{"compound": "monoclinic Th8O3Hf2", "space_group": "C2/m", "method": "ML-r2SCAN", "intrinsic resistivity at 300 K [micro-ohm cm]": 95}
{"compound": "trigonal VInGe", "space_group": "P3212", "method": "ML-r2SCAN", "intrinsic resistivity at 300 K [micro-ohm cm]": 90}